Surrogate-model predictions

{"compound": "β-Ga2O3", "space_group": "C2/m", "system": "Mo on Ga's site next to Zn on Ga's site", "method": "ML-HSE06 hybrid DFT", "remark": "shallow levels aren't counted", "trap level Et − Ev (1+/2+) [eV]": 1.75}